Machine-learning estimates, not calculations

According to estimated r2SCAN+rVV10, Im-3m Mo(100) on Pnnm CaBr2(100) (remark: this method failed a lab check: work of separation) has a work per unit area to separate the interface into two free surfaces of 0.7 J m-2.
At the estimated r2SCAN+rVV10 level, cubic Nb3Sn(110) with a TaN(10-10) [P-62m] overlayer shows a work per unit area to separate the interface into two free surfaces of 4.8 J m-2.
At the estimated r2SCAN+rVV10 level, cubic CdF2(110) with a tetragonal PdS(110) overlayer shows a work per unit area to separate the interface into two free surfaces of 0.4 J m-2.
According to estimated r2SCAN+rVV10, cubic MgSe2(110) with a hexagonal TaSi2(10-10) overlayer (remark: this method failed a lab check: work of separation) has a work per unit area to separate the interface into two free surfaces of 2.1 J m-2.